Estimated by a model fitted to DFT

At the ML-predicted HSE06 level, Al on Ga's site next to N on O's site in beta-Ga2O3 (space group C2/m) shows an E_bind (energy released on pairing) for Fermi level at the host's own trapped hole's level of -0.53 eV.
According to estimated HSE06, a defect pair of Zr-site Sn and a Cl interstitial in baddeleyite (zirconia) has an E_bind (energy released on pairing) for (Sn_Zr–Cl_i)^• from Sn_Zr^× + Cl_i^• of 0.24 eV.
According to surrogate HSE06, a defect pair of Al-site Ag and a Cr interstitial in wurtzite aluminum nitride has an E_bind (energy released on pairing) for (Ag_Al–Cr_i)′′ from Ag_Al′′ + Cr_i^× of 0.63 eV.
At the ML-HSE06 level, Ga on Si's site next to Se on Si's site in diamond cubic Si (space group Fd-3m) shows an E_bind (energy released on pairing) for n-type limit, EF = Ec of 0.75 eV.